Neural-network predictions for possibly hypothetical materials (not simulated directly):

Nd₃Si₂Se₈I (space group No. 15), for T = 300 K by ML-r2SCAN meta-GGA → four phonon percent of heat carrying phonons scattering 11.2
PdPrSi₂ (space group No. 63) by ML-r2SCAN meta-GGA → unscreened plasma energy of free electrons 4.60 eV
Ni2InAs (space group Pbcm) by ML-r2SCAN meta-GGA → reflectance (633 nm) 56.5 %
ScNaSrSe₃ (space group No. 62) by ML-r2SCAN shifted to the HSE06 gap → refractive index at 589 nm (along c) 2.63